Machine-learning estimates, not calculations

| Formula | Symmetry | Case | Method | Remark | Result |
|---|---|---|---|---|---|
| monoclinic HfO2 | - | Cu_i-H_i complex | estimated HSE06 | - | binding energy (positive if they attract) (between neutral defects) 3.17 eV |
| wurtzite GaN | - | P(i) carrying total charge +1 | estimated HSE06 | - | kinetic barrier to long-range diffusion 1.33 eV |
| SiC | F-43m | interstitial W diffusion, 3C, charge +6 | surrogate r2SCAN | - | migration energy 3.7 eV |
| monoclinic ZrO2 | - | Sr at a Zr site paired with a N atom at an interstitial site | surrogate HSE06 | shallow levels aren't counted | -3/-4 ionization level above the VBM 4.09 eV |
| theta-Al2O3 | C2/m | substitutional Sc on the Al sublattice beside F substituting for O | ML-estimated HSE06 | - | binding energy of the pair in charge state -1 0.96 eV |